## Al₂BaI₈ (space group C2/m, no. 12)
ML-r2SCAN+rVV10 results
cohesive energy of the solid: 3.01 eV atom⁻¹

## Ir₆RuMg (space group P31m, no. 157)
ML-r2SCAN results
cohesive energy of the solid: 6.50 eV atom⁻¹

## C₆H₁₆AuBF₄N₄ (space group C2/c, no. 15)
ML-r2SCAN+rVV10 results
cohesive energy of the solid: 4.23 eV atom⁻¹

## BiCuPtCaSb (space group P2₁/m, no. 11)
ML-r2SCAN+rVV10 results
cohesive energy of the solid: 4.13 eV atom⁻¹